# Estimates from a network trained on simulations for known or invented materials

Y0.5Bi0.5Al0.5Sc0.5O3/BaTiO3 on CaZrO3(001)
functional: an ML model of a dielectric-dependent hybrid+SOC
remark: this method failed a lab check
valence band offset of the first layer with respect to the second layer: 0.62 eV

Y₁₀Be₆Al₉Ir₂₅Ru₄Au₆ [P6̄m2]
functional: ML-r2SCAN, quasi-harmonic to first order
direction-averaged linear expansion coefficient αL(300 K) computed with the r2SCAN functional: 7.9 10⁻⁶/K